We used a machine-learned model to estimate what the named method would give for every value below; these are not calculations or measurements. Some random noise has been added.

Note on the Na(110)/TiSi2(001) (C54 structure) interface with O at 1.62 monolayer coverage (remark: not checked against measurements): relaxed adhesion energy (work per area to split the interface, minimized over which surface keeps the impurity) with ML-r2SCAN is 1.2 J/m2.
The impurity-modified work of separation for an overlayer of NiAl(110) on MgF2(110) (rutile structure) with Si at a coverage of 3/4 ML at the buried interface (remark: not checked against measurements), according to ML-r2SCAN, is about 0.29 J/m².
The ML-r2SCAN prediction for the interfacial work of separation of the Pt(111)/InTaO4(-111) (wolframite structure) interface after the addition of 8.4e14 atoms/cm² of B (remark: not checked against measurements) is 1.36 J/m².
Within ML-r2SCAN, the film-substrate work of separation (including relaxation, with the impurity remaining on the surface where it is more stable) for the interface between Co(0001) and sinoite-type Si2N2O(110) containing N at 6.6 atoms per nm² (remark: not checked against measurements) comes to 1.4 J/m².
Result for Bi(0001) in contact with Pd2Si(0001) (Fe2P structure) across an interface containing 0.67 ML of O (remark: this method has passed no lab check, and failed one on pairs that react), ML-r2SCAN+rVV10 level, relaxed work of separation (cost per unit area of detaching the film, with the impurity on the more favourable face): about 1.0 J/m².
The relaxed separation work (lower of the values for leaving the impurity on the film or on the substrate) for Re(0001) deposited over H impurities at 9.7e14 cm⁻² on MgWO4(-111) (wolframite structure) (remark: not checked against measurements), according to ML-r2SCAN, is 0.2 J/m².
Note on the Mo(110)/Ta3N5(110) (pseudobrookite structure) interface with H at 1/3 monolayer coverage (remark: this method failed its lab check): film-substrate work of separation (including relaxation, with the impurity remaining on the surface where it is more stable) with ML-r2SCAN+rVV10 is 2.1 J/m².
The relaxed work of separation (cost per unit area of detaching the film, with the impurity on the more favourable face) for the Ru(0001)/SrF2(110) (fluorite structure) stack with P impurities at 2.1e14 cm⁻² between the layers (remark: not checked against measurements), according to ML-r2SCAN, is 0.1 J/m².
According to ML-r2SCAN, the relaxed work of separation (cost per unit area of detaching the film, with the impurity on the more favourable face) for rock salt-type KCl(001) coated with Mo(110), with 7.7e14 B atoms per square centimetre at the boundary (remark: not checked against measurements) equals 0.1 J/m².
